1. In0.25Ga0.75As/AlAs on Al0.9375Ga0.0625P(110): ML-HSE06 + spin-orbit coupling (remark: this method failed a lab check) valence band offset E_v(In0.25Ga0.75As) − E_v(AlAs) 0.75 eV
2. monolayer PtTe2 on NbC(100): ML-r2SCAN+rVV10 with HSE06 band edges (remark: this method failed a lab check) Φ_Bn 0.50 eV
3. glassy 19.8Al2O3-38.3SiO2-35.9MgO-6TiO2 (mol%): ML-r2SCAN (remark: a learned potential made the glass) predicted E_g (with band tails) 3.52 eV
4. ZnSiP2 in I-42d, Si on Zn's site: ML-DD-RSH-CAM (remark: further charges may be stable) ε(0/+1) − E_v 1.77 eV
5. AsNa2O4Rb in #121: ML-r2SCAN m_h 7.4 m₀
6. glassy Hf0.64Al0.2Zr0.16O0.345N1.036: ML-r2SCAN with HSE06's shift (remark: a learned potential made the glass; this method failed a lab check) predicted Tauc optical gap 2.96 eV
7. Bi2InO11PY3 in #2: ML-r2SCAN (remark: without LO-TO splitting) ω_max(Γ) 926 cm⁻¹
8. Al2GaRu4Sn in #123: ML-r2SCAN+rVV10 modulus of elasticity in shear 114 GPa
9. glassy 80.2B2O3-10.8GeO2-9TiO2 (mol%): ML-r2SCAN with HSE06's shift (remark: a learned potential made the glass; this method failed a lab check) predicted Tauc optical gap 5.49 eV
10. In5As4P in C2: ML-r2SCAN+rVV10 effective mass of electrons 0.050 m₀
11. NiAl3 in P63/mmc, (10-10) surface: ML-r2SCAN Cl adsorption energy (r2SCAN) -1.72 eV
12. AlZnInGa9 in P4/mmm: ML-r2SCAN bulk modulus K 58 GPa